Machine-learning estimates for real and hypothetical materials (not calculations).

With ML-HSE06 + spin-orbit coupling, we obtain for GaAs0.8125P0.1875/Al0.5Ga0.5As on AlP0.8125Sb0.1875(001) (remark: this method failed a lab check) a conduction band discontinuity ΔE_c (positive if higher in the second layer) of 0.1 eV.

With ML-HSE06 + spin-orbit coupling, we obtain for the junction between InAlP (In fraction 0.875) and Al0.5Ga0.5As0.4375Sb0.5625, pseudomorphic on GaAs(001) (remark: this method failed a lab check) a conduction band discontinuity ΔE_c (positive if higher in the second layer) of 0.2 eV.

With ML-HSE06 + spin-orbit coupling, we obtain for the junction between Al0.3125Ga0.6875As0.875Sb0.125 and InAlAs (In fraction 0.125), pseudomorphic on GaAs(001) (remark: this method failed a lab check) a conduction band discontinuity ΔE_c (positive if higher in the second layer) of -0.1 eV.

Calculations on In0.5Ga0.5As/In0.375Al0.5625Ga0.0625As on InP(001) with ML-HSE06 + spin-orbit coupling (remark: this method failed a lab check) yield a conduction band discontinuity ΔE_c (positive if higher in the second layer) of 0.6 eV.

With ML-HSE06 + spin-orbit coupling, we obtain for the junction between In0.25Ga0.75As0.1875Sb0.8125 and Al0.3125Ga0.6875As0.75Sb0.25, pseudomorphic on AlAs(001) (remark: this method failed a lab check) a conduction band discontinuity ΔE_c (positive if higher in the second layer) of 0.3 eV.

Calculations on the junction between InGaSb (In fraction 0.5625) and InAlSb (In fraction 0.1875), pseudomorphic on GaAs0.375Sb0.625(001) with ML-HSE06 + spin-orbit coupling (remark: this method failed a lab check) yield a conduction band discontinuity ΔE_c (positive if higher in the second layer) of 0.3 eV.

With ML-HSE06 + spin-orbit coupling, we obtain for the junction between InAlAs (In fraction 0.875) and In0.375Al0.625As0.75P0.25, pseudomorphic on In0.875Al0.125As(001) (remark: this method failed a lab check) a conduction band discontinuity ΔE_c (positive if higher in the second layer) of 0.7 eV.

Calculations on the junction between In0.25Ga0.75As0.625P0.375 and In0.1875Al0.0625Ga0.75As, pseudomorphic on GaAs0.5625Sb0.4375(110) with ML-HSE06 + spin-orbit coupling (remark: this method failed a lab check) yield a conduction band discontinuity ΔE_c (positive if higher in the second layer) of 0.0 eV.

Calculations on the junction between In0.5Al0.5As0.5Sb0.5 and GaPSb (Sb fraction 0.875), pseudomorphic on GaSb(001) with ML-HSE06 + spin-orbit coupling (remark: this method failed a lab check) yield a conduction band discontinuity ΔE_c (positive if higher in the second layer) of -0.1 eV.

With ML-HSE06 + spin-orbit coupling, we obtain for the junction between InGaAs (In fraction 0.5) and InAsP (P fraction 0.875), pseudomorphic on AlAs0.125Sb0.875(001) (remark: this method failed a lab check) a conduction band discontinuity ΔE_c (positive if higher in the second layer) of 0.3 eV.

Calculations on the junction between Cd0.8125Mg0.1875S0.75Se0.25 and GaAsP (P fraction 0.8125), pseudomorphic on Ge(110) with ML-HSE06 + spin-orbit coupling (remark: this method failed a lab check) yield a conduction band discontinuity ΔE_c (positive if higher in the second layer) of 0.6 eV.

With ML-HSE06 + spin-orbit coupling, we obtain for the junction between In0.4375Ga0.5625As0.375Sb0.625 and GaAsP (P fraction 0.0625), pseudomorphic on GaAs(001) (remark: this method failed a lab check) a conduction band discontinuity ΔE_c (positive if higher in the second layer) of 0.1 eV.